{"formula": "strontium zinc silicide Sr2ZnSi", "sg": "No. 11", "xc": "ML-r²SCAN", "spectral reflectance R(λ) at 550 nm [%]": 46}
{"formula": "Sr2Ca3Ga4 intermetallic", "sg": "No. 14", "xc": "ML-r²SCAN", "spectral reflectance R(λ) at 550 nm [%]": 57}
{"formula": "NbPtAl4 intermetallic", "sg": "No. 63", "xc": "ML-r²SCAN", "spectral reflectance R(λ) at 550 nm [%]": 53}
{"formula": "La4MgPd2 intermetallic", "sg": "No. 166", "xc": "ML-r²SCAN", "spectral reflectance R(λ) at 550 nm [%]": 53}
{"formula": "ZrTaMo14", "sg": "Cmmm", "xc": "ML-r²SCAN", "spectral reflectance R(λ) at 550 nm [%]": 60}
{"formula": "actinium scandium antimonide AcSc5Sb6", "sg": "No. 12", "xc": "ML-r²SCAN+rVV10", "spectral reflectance R(λ) at 550 nm [%]": 43}
{"formula": "cesium nickel phosphide CsNi2P2", "sg": "No. 139", "xc": "ML-r²SCAN", "spectral reflectance R(λ) at 550 nm [%]": 36}
{"formula": "Ce4Sb3O", "sg": "No. 164", "xc": "ML-r²SCAN", "spectral reflectance R(λ) at 550 nm [%]": 39}
{"formula": "BaRhZn2 intermetallic", "sg": "No. 63", "xc": "ML-r²SCAN", "spectral reflectance R(λ) at 550 nm [%]": 55}
{"formula": "NbTi2Ga4 intermetallic", "sg": "No. 139", "xc": "ML-r²SCAN", "spectral reflectance R(λ) at 550 nm [%]": 49}
{"formula": "Co2Si", "sg": "P1", "xc": "ML-r²SCAN", "spectral reflectance R(λ) at 550 nm [%]": 55}
{"formula": "Ag6Co3Zn4Ta3Ca3", "sg": "No. 129", "xc": "ML-r²SCAN", "spectral reflectance R(λ) at 550 nm [%]": 58}
{"formula": "ZrPtIrZn intermetallic", "sg": "No. 119", "xc": "ML-r²SCAN", "spectral reflectance R(λ) at 550 nm [%]": 52}
{"formula": "VNiNbIr intermetallic", "sg": "No. 47", "xc": "ML-r²SCAN", "spectral reflectance R(λ) at 550 nm [%]": 62}
{"formula": "Rh8Pd21Ag32Co3Dy16", "sg": "No. 156", "xc": "ML-r²SCAN", "spectral reflectance R(λ) at 550 nm [%]": 55}
{"formula": "YPtAl5", "sg": "P4/mmm", "xc": "ML-r²SCAN", "spectral reflectance R(λ) at 550 nm [%]": 53}